ML estimates for known or invented materials (not simulated directly).

| Compound | Functional | Remark | Electron Schottky barrier [eV] |
|---|---|---|---|
| monolayer TiS3 on Co(0001) | ML-r²SCAN+rVV10 with HSE06 band edges | this method failed a lab check | 0.12 |